Estimated by a model fitted to DFT

[ML-predicted r2SCAN meta-GGA] zinc-blende ZnSe (F-43m), interstitial Sn diffusion, 1+ charge state: migration barrier = 0.87 eV
[ML-r2SCAN meta-GGA] rhombohedral yttrium oxyfluoride (R-3m), interstitial Ar diffusion, neutral charge state: migration barrier = 1.46 eV
[ML-estimated r2SCAN meta-GGA] rutile germanium dioxide (P4_2/mnm), interstitial W diffusion, 2+ charge state: migration barrier = 2.05 eV
[ML-r2SCAN meta-GGA] zinc-blende cadmium telluride (F-43m), interstitial Sb diffusion, neutral charge state: migration barrier = 0.54 eV
[ML-estimated HSE06 hybrid DFT] wurtzite aluminum nitride (P6_3mc), Va_N-mediated Cl_N diffusion, 3+ charge state: migration barrier = 4.51 eV
[ML-estimated r2SCAN meta-GGA] rutile titanium dioxide (P4_2/mnm), Va_Ti-mediated Lu_Ti diffusion, 5- charge state: migration barrier = 2.16 eV
[surrogate r2SCAN meta-GGA] hexagonal boron nitride (P6_3/mmc), interstitial Co diffusion, 2+ charge state: migration barrier = 0.37 eV
[estimated r2SCAN meta-GGA] hexagonal lanthanum oxide (P-3m1), interstitial Ta diffusion, neutral charge state: migration barrier = 1.35 eV
[ML-estimated r2SCAN meta-GGA] bixbyite indium oxide (Ia-3), Va_O-mediated Cl_O diffusion, 1+ charge state: migration barrier = 2.7 eV
[ML-r2SCAN meta-GGA] orthorhombic disilicon dinitride oxide (Cmc2_1), interstitial Zn diffusion, 1+ charge state: migration barrier = 0.46 eV
[estimated HSE06 hybrid DFT] wurtzite gallium nitride (P6_3mc), interstitial Pd diffusion, 3+ charge state: migration barrier = 1.32 eV
[ML-predicted HSE06 hybrid DFT] monoclinic hafnium oxide (P2_1/c), Va_O-mediated N_O diffusion, 1- charge state: migration barrier = 3.23 eV